Machine-learning estimates, not calculations

## bcc V(100)/monoclinic HfSe<sub>3</sub>(10-1) interface
ML-predicted r²SCAN+rVV10 results
remark: this method failed a lab check: work of separation
work of separation: 3.55 J/m²

## P21/m MoTe2(001) on Pnnm PtO2(010)
ML-predicted r²SCAN+rVV10 results
remark: this method failed a lab check: work of separation
work of separation: 0.53 J/m²

## cubic Xe(100)/tetragonal InGaSb<sub>2</sub>(100) [zincblende (110)] interface
ML-predicted r²SCAN+rVV10 results
work of separation: 0.17 J/m²

## P-3m1 Sm2O2S(0001) on P6322 BaAl2O4(0001)
ML-predicted r²SCAN+rVV10 results
work of separation: 1.58 J/m²